ML estimates for materials that may not exist

Within ML-r2SCAN+rVV10, Cs2CuMnSe4 (Fddd, no. 70) is found to have a universal elastic anisotropy index of 1.8.
C9H14AgN5S3 (P63/m, no. 176) was studied in ML-r2SCAN+rVV10, where its universal elastic anisotropy index equals 1.2.
C2H2IN3Zn (P21/c) was studied in ML-r2SCAN+rVV10, where its universal elastic anisotropy index equals 2.6.
Within ML-r2SCAN+rVV10, MgSnTe (I4/mmm, no. 139) is found to have a universal elastic anisotropy index of 1.1.
Pt3IrO8 (Immm, no. 71) was studied in ML-r²SCAN, where its universal elastic anisotropy index equals 2.8.
Within ML-r²SCAN, Ca2Zr3TaC4N (P4mm, no. 99) is found to have a universal elastic anisotropy index of 0.4.
Sc4GeSnTe2 (P2/m, no. 10) was studied in ML-r2SCAN+rVV10, where its universal elastic anisotropy index equals 0.8.
Within ML-r²SCAN, Ru2RhPt6 (C2/m, no. 12) is found to have a universal elastic anisotropy index of 0.26.
CuIn2GaO5 (P-6m2, no. 187) was studied in ML-r²SCAN, where its universal elastic anisotropy index equals 0.8.
Within ML-r²SCAN, Zr2CoGa3 (Cmcm, no. 63) is found to have a universal elastic anisotropy index of 0.22.
Within ML-r2SCAN+U, LiMn2MoO4 (I4/mmm, no. 139) is found to have a universal elastic anisotropy index of 0.7.
Eu10VPd2Rh4 (P-6, no. 174) was studied in ML-r²SCAN, where its universal elastic anisotropy index equals 0.21.
Ca3Ti2Pb2C3N10 (Pnma, no. 62) was studied in ML-r²SCAN, where its universal elastic anisotropy index equals 0.7.
Within ML-r2SCAN+U, SnGeVO6 (P42nm, no. 102) is found to have a universal elastic anisotropy index of 1.0.
Within ML-r²SCAN, TiNb4Te (Cmmm, no. 65) is found to have a universal elastic anisotropy index of 0.7.
La2Ir4MgIn3 (P-4m2, no. 115) was studied in ML-r²SCAN, where its universal elastic anisotropy index equals 0.5.
Within ML-r²SCAN, UCoC2 (P4/nmm, no. 129) is found to have a universal elastic anisotropy index of 0.4.
Within ML-r²SCAN, La4Pt3Cu (Pm, no. 6) is found to have a universal elastic anisotropy index of 0.5.
Within ML-r²SCAN, AlPtSi (P-62m, no. 189) is found to have a universal elastic anisotropy index of 0.8.
Within ML-r²SCAN, PrPd4Ag (P4/mmm) is found to have a universal elastic anisotropy index of 0.6.
Within ML-r²SCAN, Y5Mg4In16Sn (P-3m1, no. 164) is found to have a universal elastic anisotropy index of 0.4.
Within ML-r²SCAN, Ni5B6 (Cmmm) is found to have a universal elastic anisotropy index of 0.4.
Sr2Mn4Te3S3 (Cmcm, no. 63) was studied in ML-r2SCAN+rVV10, where its universal elastic anisotropy index equals 0.5.
Rh8Zn5Ga4 (C2/m, no. 12) was studied in ML-r²SCAN, where its universal elastic anisotropy index equals 0.3.